Sr3GeS4 (space group R3m) by ML-HSE → predicted band gap 1.99 eV